Formula  Space group  System  Theory  Remark  Result
VCoSi/c-BN(110)  -  -  ML-r2SCAN with HSE06 band edges  this method failed a lab check  φ_Bn 3.02 eV
LuNb on amorphous HfSiO4  -  -  ML-r2SCAN  a learned potential made the glass  unrelaxed W_ad 2.79 J/m2
amorphous Y₂O₃-MgO (49.6 mol% MgO, balance Y₂O₃)  -  -  ML-r2SCAN+rVV10  a learned potential made the glass  E-modulus 113 GPa
orthorhombic Y₃Ti₈C₄N₆  Fddd  (101) facet  ML-RPBE  -  RPBE adsorption energy of CH₃ 0.49 eV
interface of Ge with GaAsP (P content 68.75%) (substrate: Ge(110))  -  -  ML-HSE06 + SOC  this method failed a lab check  band offset VBM(Ge) − VBM(GaAs₀.₃₁₂₅P₀.₆₈₇₅) 0.79 eV
triclinic KScHBP₂O₉  P-1  -  ML-HSE06  -  optical dielectric constant 2.54
BaHf3S6  C2/m  (131) surface  ML-r2SCAN+rVV10  -  work function Φ 3.61 eV
monoclinic ZnNiFe₄S₈  P2₁  -  ML-HSE06  -  optical dielectric constant 8.1
monoclinic ErKW₂O₈  C2/m  -  ML-r2SCAN  -  conduction-band effective mass 3.7 m₀
trigonal CaNbSbO₆  P-31c  missing oxygen atom (VO)  ML-PBE0  further charges may be stable  E(+1/0) - E_VBM 3.25 eV
monoclinic Zr₂O(PO₄)₂  C2/m  -  ML-r2SCAN  -  G 51 GPa
rhombohedral Cu₂PtCl₆  R-3  -  ML-r2SCAN+rVV10  -  hole mass 5.3 m₀